Estimates for ideal, clean interfaces

LiTl(110) [Pm3̄m] deposited on praseodymium dihydride (111) [Fm3̄m] was studied in ML-r2SCAN+rVV10, where its interface separation energy equals 1.03 J m-2. Within ML-r2SCAN+rVV10, ruthenium(0001) on top of scheelite-type calcium tungstate (112) (remark: this method failed a lab check: a work of adhesion's change between two substrates) is found to have a work of interfacial separation per unit area of 0.94 J m-2. P63/mmc Sr(10-11) on P-6m2 TaN(10-10) was studied in ML-r2SCAN+rVV10, where its interface separation energy equals 1.97 J m-2. Cmcm HfTe5(010) on Fm-3m ThO2(111) was studied in ML-r2SCAN+rVV10 (remark: this method failed a lab check: work of separation), where its interface separation energy equals 0.33 J m-2. Within ML-r2SCAN+rVV10, Nb₃S₄(101̄0) [P6₃/m] deposited on potassium bromide (100) [Fm3̄m] (remark: this method failed a lab check: work of separation) is found to have an interface separation energy of 0.8 J m-2. Within ML-r2SCAN+rVV10, Pd₅B₂(100) [C2/c] deposited on rhodium silicide (111) [P2₁3] is found to have an interface separation energy of 3.11 J m-2. nickel monosilicide (001) [Pnma] deposited on lanthanum aluminate (101̄4) [R3̄c] was studied in ML-r2SCAN+rVV10 (remark: this method failed a lab check: work of separation), where its interface separation energy equals 1.58 J m-2. Within ML-r2SCAN+rVV10, chrome carbide (001) [Pnma] deposited on TaIr₃(100) [Pm3̄m] is found to have an interface separation energy of 6.21 J m-2. titanium dioxide (101) [I4₁/amd] deposited on CuBS₂(101) [I4̄2d] was studied in ML-r2SCAN+rVV10, where its interface separation energy equals 0.78 J m-2. Within ML-r2SCAN+rVV10, Pm-3m SrMg(100) on P4/nmm TaMoN(001) is found to have an interface separation energy of 1.71 J m-2. tantalum hemicarbide (011̄1) [P3̄m1] deposited on zinc selenide (110) [F4̄3m] was studied in ML-r2SCAN+rVV10 (remark: this method failed a lab check: work of separation), where its interface separation energy equals 1.6 J m-2. antimony(0001) on top of Ta-terminated tantalum nitride (101̄2) (tungsten carbide type) was studied in ML-r2SCAN+rVV10 (remark: this method has passed no lab check, and failed one on pairs that react), where its work of interfacial separation per unit area equals 2.43 J m-2. Within ML-r2SCAN+rVV10, Mo₃B₂(100) [P4/mbm] deposited on TiRu(100) [Pm3̄m] is found to have an interface separation energy of 5.92 J m-2. indium(001) [I4/mmm] deposited on cobalt monogermanide (110) [C2/m] was studied in ML-r2SCAN+rVV10, where its interface separation energy equals 2.39 J m-2. thallium indium diselenide (100) [I4/mcm] deposited on germanium disulfide (001) [P2₁/c] was studied in ML-r2SCAN+rVV10, where its interface separation energy equals 0.19 J m-2. zirconia(001) [P4₂/nmc] deposited on Ca₄P₂O(001) [I4/mmm] was studied in ML-r2SCAN+rVV10, where its interface separation energy equals 0.88 J m-2. C2/c Cu6Sn5(001) on P-6m2 ZrTe(10-11) was studied in ML-r2SCAN+rVV10, where its interface separation energy equals 1.94 J m-2. Within ML-r2SCAN+rVV10, palladium diarsenide (100) [Pa3̄] deposited on zinc diselenide (100) [Pa3̄] (remark: this method failed a lab check: work of separation) is found to have an interface separation energy of 0.64 J m-2. Pm-3m SrTl(111) on C2/m NbTe2(20-1) was studied in ML-r2SCAN+rVV10, where its interface separation energy equals 1.2 J m-2. aluminum antimonide (111)B [F4̄3m] deposited on germanium selenide (100) [Pnma] was studied in ML-r2SCAN+rVV10, where its interface separation energy equals 0.64 J m-2. P63/mmc Cd(0001) on P-4m2 AlInP2(112) [zincblende (110)] was studied in ML-r2SCAN+rVV10 (remark: this method failed a lab check: work of separation), where its interface separation energy equals 0.73 J m-2. Within ML-r2SCAN+rVV10, chromium monoboride (010) [Cmcm] deposited on Ta₅B₆(010) [Cmmm] is found to have an interface separation energy of 6.05 J m-2. Within ML-r2SCAN+rVV10, Ti₂InN(0001) [P6₃/mmc] deposited on CuNbO₃(021) [C2/m] (remark: this method failed a lab check: work of separation) is found to have an interface separation energy of 3.49 J m-2. Within ML-r2SCAN+rVV10, dirhodium phosphide (111) [Fm3̄m] deposited on cobalt(110) [Fm3̄m] is found to have an interface separation energy of 3.82 J m-2. Within ML-r2SCAN+rVV10, P-1 Bi4O7(010) on C2/c LaNbO4(22-1) is found to have an interface separation energy of 0.89 J m-2. NbRh₃(100) [Pm3̄m] deposited on Li₂AgSb(110) [F4̄3m] was studied in ML-r2SCAN+rVV10 (remark: this method failed a lab check: work of separation), where its interface separation energy equals 2.82 J m-2. Within ML-r2SCAN+rVV10, lanthanum monoselenide (100) [Fm3̄m] deposited on zirconium(101̄1) [P6₃/mmc] is found to have an interface separation energy of 1.76 J m-2. SrNb₄O₆(001) [P4/mmm] deposited on Zr₃O(0001) [R3̄c] was studied in ML-r2SCAN+rVV10, where its interface separation energy equals 2.41 J m-2. Within ML-r2SCAN+rVV10, tungsten(100) [Im3̄m] deposited on Pd₃Sn(100) [Pm3̄m] is found to have an interface separation energy of 4.67 J m-2. Within ML-r2SCAN+rVV10, SrIn₂P₂(0001) [P6₃/mmc] deposited on SiGe(110) [F4̄3m] is found to have an interface separation energy of 2.04 J m-2. Within ML-r2SCAN+rVV10, SrMg(110) [Pm3̄m] deposited on palladium(100) [Fm3̄m] is found to have an interface separation energy of 3.22 J m-2. tungsten(111) [Pm3̄n] deposited on Nb₃Si₂(110) [P4/mbm] was studied in ML-r2SCAN+rVV10, where its interface separation energy equals 5.55 J m-2.